non-crystalline 98SiO2–2Al2O3 (mol%); an ML model of a learned potential; volumetric mass density: 2.2 g/cm3
tetragonal HfIr2Pd (P4/mmm), (112) facet; ML-r2SCAN+rVV10; surface energy: 2.9 J m-2
rhombohedral BaCaBiSeN (R-3m), (10-110) facet; ML-r2SCAN meta-GGA; work function: 3.1 eV
Ta2Ir2InSb (I-42d); ML-HSE06 hybrid DFT; estimated band gap E_g: 1.3 eV
hexagonal Cu5OP4 (P6/mmm); ML-r2SCAN meta-GGA; modulus of rigidity: 33 GPa
monolayer GeSe on TiSe2; ML-r2SCAN+rVV10 with HSE06 band edges (remark: this method failed a lab check); electron injection barrier: 1.8 eV
cubic trivanadium silicide (Pm-3n), Si and V on each other's sites, charge: 0; ML-r2SCAN meta-GGA; swap energy ΔE_swap for two nearby atoms: 1.3 eV
a-Fe87B9Hf4; ML-r2SCAN meta-GGA (remark: a learned potential made the glass; the modulus is about 15% above a fully relaxed glass's); Young's modulus of elasticity: 149 GPa
trigonal TiRu4Ga5 (P-3m1); ML-r2SCAN meta-GGA; formation energy: -0.4 eV atom⁻¹
In3BrCl3 (R3c); ML-r2SCAN+rVV10; estimated band gap E_g: 0.0 eV
orthorhombic ScErAg2Se4 (Cmm2), Er antisite on the Sc site, Δμ at the growth limit of lowest defect ΔH_f; ML-r2SCAN with HSE06 band edges (remark: further charges may be stable); midgap formation energy: 0.0 eV
non-crystalline 68.2SiO2–15.6La2O3–16.2TiO2 (mol%); ML-r2SCAN+rVV10 (remark: a learned potential made the glass); Young's modulus of elasticity: 73 GPa
Ac8Al7VGaNi7 (P-62m); ML-r2SCAN meta-GGA; estimated band gap E_g: 0.0 eV
palladium thiophosphate (0001) [P-3m1]/bismuth oxybromide (001) [P4/nmm]; ML-r2SCAN+rVV10 with HSE06 band edges; valence band discontinuity ΔE_v (positive if higher in Pd3P2S8): 0.7 eV
HfAl on amorphous Al2O3; ML-r2SCAN meta-GGA (remark: a learned potential made the glass; this method failed a lab check); effective work function: 3.8 eV
tetragonal Zr2ON (P4/mmm); ML-r2SCAN meta-GGA; estimated band gap E_g: 0.0 eV